| Compound | Space group | System | Theory | Remark | Result |
|---|---|---|---|---|---|
| monoclinic TiNbO$_4$ | C2/m | - | ML-r2SCAN+U | - | formation energy per atom -3.1 eV/atom |
| orthorhombic sodium wolframate | Fddd | (010) facet, from the bulk band edges | ML-HSE | - | ionization energy 8.4 eV |
| 1L WSSe (S side down)/Sn(100) | - | - | ML-r2SCAN+rVV10 with HSE06 band edges | this method failed a lab check | n-type Schottky barrier 0.5 eV |
| KNaPuF6 | P-3 | - | ML-r²SCAN | - | m$_h$ 45 mₑ |